Estimates, from a fitted model

Columns: ML-estimated hardness [GPa]; ML-estimated atomic volume [Å³ per atom]; ML-estimated bulk modulus [GPa]; ML-estimated characteristic Debye temperature [K]; ML-estimated coefficient of linear thermal expansion [10⁻⁶/K]
InTi4Se3: 3.3, 18.24, 97, 321, 13.5
DySmCuS3: 3.4, 20.8, 72, 285, 12.7
SrGa4Te7: 2.6, 31.6, 29.4, 181, 13.4
Ta0.99Re0.01: 1.2, 18.06, 199, 255, 6.6
GdHoCr2C3: 9, 13.43, 146, 401, 8.4
tetragonal ScCu12 (I4/mmm, #139): 3.9, 12.48, 131, 338, 16.0
Co5Si2: 10, 10.88, 220, 470, 11.8
NiP2Ir4Ru9: 7.2, 13.44, 303, 391, 8.6